Machine-learned estimates follow: all values approximate what the named method would give, and none is a calculation or measurement. Some random noise has been added.

In ML-r2SCAN, the work of adhesion (energy per area to part the interface into relaxed surfaces, leaving the impurity where the energy is lower) associated with TiN(001) on TaN(10-11) (ε-TaN structure) with F at 7.2 atoms per nm² where the two meet (remark: not checked against measurements) is 0.64 J/m2.
According to ML-r2SCAN+rVV10, the relaxed separation work (lower of the values for leaving the impurity on the film or on the substrate) for Al3Sc(111) bonded to CrB-type NbB(010) with a sheet density of 1.1e15 B atoms per cm² in between (remark: this method has passed no lab check, and failed one on pairs that react) equals about 4.04 J/m2.
In this work, the relaxed work of separation (cost per unit area of detaching the film, with the impurity on the more favourable face) for the Pd(001)/ζ-Fe2N-type W2C(111) stack with 3.1 atoms of Cl per square nanometre between the layers (remark: not checked against measurements) at the ML-r2SCAN level is 1.7 J/m2.
Q: What is the ML-r2SCAN work of separation (relaxed separated slabs minus the joined interface, per unit area, with the impurity on its preferred side) for Cr(110) on A-type sesquioxide-type La2O3(0001) with Mg at 0.22 monolayer coverage where the two meet (remark: not checked against measurements)? A: about 0.8 J/m2.
With exchange and correlation described by ML-r2SCAN, the interfacial work of separation (both surfaces relaxed, impurity retained by the one that binds it more strongly) for the CuZn(110)/rock salt-type TaN(001) interface with B at a coverage of 0.70 ML (remark: not checked against measurements) is 2.0 J/m2.
Within ML-r2SCAN, the relaxed separation energy per unit area for the CuZn(110)/fluorite-type CoSi2(111) interface with Cr at 3.1 atoms per nm² (remark: not checked against measurements) comes to 2.1 J/m².
For an interface holding S at a dose of 1.3e15 cm^-2 between Au(111) and C49-type TiSi2(001) (remark: this method has passed no lab check, and failed one on pairs that react), the ML-r2SCAN+rVV10 relaxed separation energy per unit area is 0.7 J/m2.
What does ML-r2SCAN give for the relaxed work of separation (impurity left on the energetically preferred surface) of Pb(001) in contact with lithium niobate-type LiNbO3(11-20) across an interface containing Cl at an areal density of 7.3 nm^-2 (remark: not checked against measurements)? about 0.4 J/m².
With exchange and correlation described by ML-r2SCAN+rVV10, the relaxed work of separation for SrMoO3(110) (cubic perovskite structure) coated with W(110), with P at an areal density of 4.5 nm^-2 at the boundary (remark: this method has passed no lab check, and failed one on pairs that react) is about 1.34 J/m2.
For the Pt(111)/Al2O3(0001) (corundum structure) interface after the addition of 0.69 ML of B (remark: this method failed a lab check: a work of adhesion's change between two substrates), the work of adhesion (energy per area to part the interface into relaxed surfaces, leaving the impurity where the energy is lower) expected from ML-r2SCAN+rVV10 is 1.4 J/m².
Result for the Au(111)-on-Co2Si-type Ni2Si(210) interface carrying an amount of S equivalent to 1/3 ML (remark: not checked against measurements), ML-r2SCAN level, relaxed separation work: about 0.6 J/m2.
In the case of an overlayer of Ir(111) on O-ended delafossite-type PtCoO2(0001) with B impurities at 2.1e14 cm⁻² at the buried interface (remark: this method has passed no lab check, and failed one on pairs that react), the relaxed film-substrate work of separation from ML-r2SCAN+rVV10 is 3.0 J/m².
Going by ML-r2SCAN+rVV10, the relaxed work of separation for CoAl(110) in contact with TaN(11-20) (ε-TaN structure) across an interface containing 2.6 atoms/nm² of Mn (remark: this method has passed no lab check, and failed one on pairs that react) should be 2.23 J/m2.
Note on the interface between Rh(111) and WO3(010) (monoclinic tungsten trioxide structure) containing H at a coverage of 0.59 ML (remark: not checked against measurements): separation energy per unit area (after relaxation, impurity kept on the side that minimizes the energy) with ML-r2SCAN is 0.0 J/m².
Next is Ag(111) on N-ended ε-Fe2N-type Ta2N(11-21) with 0.53 ML of H trapped beneath the film (remark: this method has passed no lab check, and failed one on pairs that react), where ML-r2SCAN+rVV10 puts the film-substrate work of separation (including relaxation, with the impurity remaining on the surface where it is more stable) at 1.4 J/m2.
Entry for the Ta(110)/bixbyite-type Sc2O3(110) junction incorporating 7.3 atoms/nm² of S (remark: not checked against measurements): ML-r2SCAN relaxed separation work = 0.4 J/m2.
Next is the Cd(0001)-on-B-ended aluminium diboride-type ScB2(11-21) interface carrying Mg at an areal density of 3.6 nm^-2 (remark: not checked against measurements), where ML-r2SCAN puts the relaxed separation energy per unit area at about 1.2 J/m2.
As for fluorite-type CaF2(111) covered first with B at an areal density of 5.6 nm^-2 and then with Ni(001) (remark: this method failed a lab check: a work of adhesion's change between two substrates), the relaxed interfacial work of separation with ML-r2SCAN+rVV10 comes out at 0.9 J/m2.
